(010) Cs13Pb2 surface [P-1, no. 2]
functional: ML-DFT (r2SCAN)
surface formation energy: 0.08 J m-2